Estimated by a model fitted to DFT

4H-SiC (space group P63mc), migration of the Bi interstitial, q = +2 by ML-hybrid DFT (HSE06) -> migration barrier 2.82 eV